β-Al1.5In0.25Ga0.25O3/β-AlGaO3 heterojunction on β-Al0.75Ga1.25O3(010) by an ML model of a dielectric-dependent hybrid + spin-orbit coupling (remark: this method failed a lab check) => electron barrier from β-Al1.5In0.25Ga0.25O3 into β-AlGaO3 0.17 eV
BaSnO3/LaYO3 heterojunction on NaTaO3(001) by an ML model of a dielectric-dependent hybrid + spin-orbit coupling (remark: this method failed a lab check) => electron barrier from BaSnO3 into LaYO3 3.77 eV
β-In0.5Ga1.5O3/β-Ga2O3 on β-Ga2O3(010) by an ML model of a dielectric-dependent hybrid + spin-orbit coupling (remark: this method failed a lab check) => electron barrier from β-In0.5Ga1.5O3 into β-Ga2O3 0.50 eV
La0.5Y0.5ScO3/LaScO3 heterojunction on SrTiO3(001) by an ML model of a dielectric-dependent hybrid + spin-orbit coupling (remark: this method failed a lab check) => electron barrier from La0.5Y0.5ScO3 into LaScO3 -0.14 eV